## Mo (110)/Y2Si2O7 (110)
ML-r2SCAN+rVV10 with HSE06 band edges results
φBn: 1.94 eV

## Co (0001)/polar orthorhombic hafnia-structured HfO2 (110)
ML-r2SCAN+rVV10 with HSE06 band edges results
φBn: 2.76 eV